Surrogate-model predictions

| Crystal | Functional | Remark | Ideal work of separation (W_sep) [J m-2] |
|---|---|---|---|
| Pmmn CuTe(001) on P63mc PbI2(0001) | ML-estimated r2SCAN+rVV10 | this method failed a lab check: work of separation | 0.21 |
| Gd3BiO3(20-1) on a RbErO2(0001) substrate | ML-estimated r2SCAN+rVV10 | - | 0.54 |